Estimated by a model fitted to DFT

When the Nb-on-Hf substitution next to the Zr-on-Hf substitution in monoclinic HfO2 is calculated with ML-estimated HSE06, the binding energy (positive if they attract) (Nb_Hf(+1) + Zr_Hf(0) → Nb_Hf–Zr_Hf(+1)) is 0 eV.
We ran ML-predicted r2SCAN on the interstitial B atom [+1] in ZrO2 (monoclinic) and found that its kinetic barrier to long-range diffusion is 1.25 eV.